Machine-learning estimates, not calculations

{"compound": "Im-3m Nb(110) on Pnma YCuS2(101)", "method": "ML-estimated r2SCAN+rVV10", "remark": "this method failed a lab check: work of separation", "work of separation [J/m²]": 2.23}
{"compound": "BaCl₂(001) [Pnma]/ZnSe(111)B [F-43m] interface", "method": "ML-estimated r2SCAN+rVV10", "work of separation [J/m²]": 0.63}
{"compound": "SiTe₂(0001) [P-3m1]/CuInSe₂(101) [I-42d] interface", "method": "ML-estimated r2SCAN+rVV10", "remark": "this method failed a lab check: work of separation", "work of separation [J/m²]": 0.31}
{"compound": "HgI₂(001) [P4₂/nmc]/SiC(110) [F-43m] interface", "method": "ML-estimated r2SCAN+rVV10", "work of separation [J/m²]": 0.62}
{"compound": "CuAl(10-1) [C2/m]/ThOSe(001) [P4/nmm] interface", "method": "ML-estimated r2SCAN+rVV10", "remark": "this method failed a lab check: work of separation", "work of separation [J/m²]": 0.74}
{"compound": "P42/mnm TaO2(101) on P3121 AlPO4(0001)", "method": "ML-estimated r2SCAN+rVV10", "remark": "this method failed a lab check: work of separation", "work of separation [J/m²]": 2.04}
{"compound": "C2/m CoGe(100) on Cmcm Al2TiO5(010)", "method": "ML-estimated r2SCAN+rVV10", "remark": "this method failed a lab check: work of separation", "work of separation [J/m²]": 1}
{"compound": "YPt₂(110) [Fd-3m]/Pt₃Ge(112) [I4/mcm] interface", "method": "ML-estimated r2SCAN+rVV10", "work of separation [J/m²]": 4.12}